Estimated by a model fitted to DFT

{"compound": "silicon", "system": "+1 state of In_Si + V_Si complex", "method": "ML-estimated r2SCAN", "energy barrier for diffusion (excluding formation) [eV]": 2.13}
{"compound": "HfSiO4", "space_group": "I41/amd", "system": "substitutional Sb on the Hf site and the Al-on-Si substitution side by side", "method": "ML-HSE06", "remark": "shallow levels aren't counted", "+1/0 level, VBM-referenced [eV]": 0.29}